Estimates from a network trained on simulations for possibly hypothetical materials

[ML-r2SCAN with HSE06 band edges] TaPt2/AlGaN2(0001) (remark: this method failed a lab check): electron barrier = 1.54 eV
[ML-r2SCAN+rVV10] Ta2NiSe6 homobilayer (remark: this method failed a lab check): work of separation = 0.336 J/m²
[ML-r2SCAN+rVV10] hexagonal U3Rb3I4O7 (space group P63/mmc), (10-12) slab: ionization energy = 4.19 eV
[ML-r2SCAN+rVV10, averaged at 300 K] C13H13FN2OS (space group P-1): mean hole mass = 9.7 mₑ